Compound  Method  Remark  Electron barrier height [eV]
a-Al0.9Mg0.1O0.88N0.38 on top of Ge  ML-r2SCAN with hybrid band edges  a learned potential made the glass; this method failed a lab check  2.23
a-Zr0.7Ba0.3O1.7 on top of 4H-SiC  ML-r2SCAN with hybrid band edges  a learned potential made the glass; this method failed a lab check  0.39
a-P0.8Sc0.2O1.09N0.27 on top of GaN  ML-r2SCAN with hybrid band edges  a learned potential made the glass; this method failed a lab check  3.83
a-Ga0.9Er0.1O1.5 on top of 4H-SiC  ML-r2SCAN with hybrid band edges  a learned potential made the glass; this method failed a lab check; 4f levels left out  -0.85
amorphous Ni2Pr2O5 on GaN  ML-r2SCAN with hybrid band edges  a learned potential made the glass; this method failed a lab check; 4f levels left out  1.20
amorphous B0.7La0.3O1.5 on GaN  ML-r2SCAN with hybrid band edges  a learned potential made the glass; this method failed a lab check  3.33
amorphous Ga0.8In0.2O1.29N0.14 on Ge  ML-r2SCAN with hybrid band edges  a learned potential made the glass; this method failed a lab check  -0.08
a-Tb0.7P0.3O1.1N0.47 on top of monolayer WSe2  ML-r2SCAN with hybrid band edges  a learned potential made the glass; this method failed a lab check; 4f levels left out  2.40